Learned estimates of DFT results for possibly hypothetical materials.

ML-r²SCAN predicts that C1 O5 Zn3 (P2/m, no. 10) has a static dielectric constant of 13. ML-r²SCAN predicts that Al2 Ge2 O7 (C2/m, no. 12) has a static dielectric constant of 10.